Estimates from a network trained on simulations for possibly hypothetical materials (not simulated directly).

[ML-r2SCAN] a-Al2O3–crystalline TiZrN2 interface, interfacial oxygen 2 nm⁻² (remark: a learned potential made the glass; this method failed a lab check): effective work function of the metal on the dielectric = 4.28 eV
[ML-r2SCAN] A15 tungsten, tin dissolved at low concentration: dissolution energy from the elemental solute = 1.64 eV